Estimates, from a fitted model

Columns: ML-estimated linear thermal expansion coefficient [×10⁻⁶ K⁻¹]; ML-estimated mean atomic volume [Å³]; ML-estimated formation enthalpy per atom [eV atom⁻¹]; ML-estimated volume modulus [gigapascals]; ML-estimated Debye temperature [K]
Cs1.98Na0.02O is 27.8, 33, -1.2, 18.0, 113
In2Ga3Co2 is 14.8, 16.5, -0.20, 106, 329
Zn1.42Cu0.58 is 20.6, 13.8, -0.12, 103, 375
Ir2S5 is 7.9, 16.4, -0.48, 136, 375
Si6P is 4.2, 19.4, -0.10, 89, 581
W2Tb2O9 is 8.0, 12.8, -3.0, 141, 371
Fe1.3Rh0.7 is 9.6, 13.1, -0.12, 174, 369
Yb6Fe2Ag2Te9S4 is 13.4, 26, -1.1, 45.6, 170
V2N0.658C0.241O0.021 is 8.1, 10.8, -0.9, 255, 625
Nb2P0.93As0.07C is 7.5, 13.5, -0.9, 233, 582
Ti6AlGe4Si is 11.2, 15.8, -0.71, 132, 509
Co1.63Ni0.37 is 12.2, 11.0, -0.02, 187, 455
I0.8S0.2 is 36.8, 40, 0.08, 9.8, 101
tellurium(II) iodide (Pnma) is 31.8, 40, -0.09, 13.0, 114
Na0.94Ti0.41Ni0.59O2 is 11.7, 10.7, -2.2, 119, 545
Ca5Sb3O12.025F0.975H0.025 is 11.9, 13.3, -2.7, 112, 449